Surrogate-model predictions for real and hypothetical materials (not first-principles results)

ML-r2SCAN run on Rh6VO4(PO4)5 (C2, #5) finished: predicted energy band gap = 1.1 eV
ML-PBEsol run on Zr3SbN (Pm-3m) finished: predicted energy band gap = 0.0 eV
ML-r2SCAN run on Ca2NiSn (Pmma) finished: predicted energy band gap = 0.0 eV
ML-r2SCAN run on Sr3Ca3Sc2N6 (P-6c2) finished: predicted energy band gap = 1.1 eV
ML-r2SCAN run on MgAlCu2Rh (R-3m, #166) finished: predicted energy band gap = 0.0 eV
ML-r2SCAN+rVV10 run on Pb2GeS2Se2 (P21/m) finished: predicted energy band gap = 1.4 eV
ML-r2SCAN+rVV10 run on Cs(OF2)(PF6) (P2_1/c, #14) finished: predicted energy band gap = 4.1 eV
ML-r2SCAN run on TiB12 (I4/mcm) finished: predicted energy band gap = 0.0 eV
ML-PBEsol run on Pd5Hg (Cm, #8) finished: predicted energy band gap = 0.0 eV
ML-r2SCAN run on W2MnSb2 (Immm, #71) finished: predicted energy band gap = 0.0 eV
ML-r2SCAN run on Pr4Os7Ge6 (Im-3m, #229) (remark: 4f levels left out) finished: predicted energy band gap = 0.0 eV
ML-r2SCAN+rVV10 run on Ca4Bi14Pd3Au4 (P6_3mc, #186) finished: predicted energy band gap = 0.0 eV
ML-r2SCAN run on Sr3In7Ga2Fe5Ni4 (P-4m2, #115) finished: predicted energy band gap = 0.0 eV
ML-r2SCAN run on InPt6Al (P4/mmm, #123) finished: predicted energy band gap = 0.0 eV
ML-r2SCAN run on CsAsTeO6 (P312, #149) finished: predicted energy band gap = 3.8 eV
ML-r2SCAN run on NdFe6Si2Ni9Pd4 (I4_1/amd, #141) (remark: 4f levels left out) finished: predicted energy band gap = 0.0 eV
ML-r2SCAN run on KAu6Sb2 (P4/mmm, #123) finished: predicted energy band gap = 0.0 eV
ML-r2SCAN run on MoRuCu2 (Pmma) finished: predicted energy band gap = 0.0 eV
ML-PBEsol run on CaAg3Au2 (P-6m2, #187) finished: predicted energy band gap = 0.0 eV
ML-r2SCAN run on BaMg4As2 (Cmcm, #63) finished: predicted energy band gap = 0.0 eV
ML-r2SCAN run on Po4Bi4Sb2Pb6Se2S9 (P-3m1) finished: predicted energy band gap = 0.5 eV
ML-PBEsol run on BaCoAl2 (Cmcm, #63) finished: predicted energy band gap = 0.0 eV
ML-r2SCAN run on Zr2Pd2Au (Cmcm) finished: predicted energy band gap = 0.0 eV
ML-r2SCAN run on RbCoP3 (Fmmm) finished: predicted energy band gap = 0.0 eV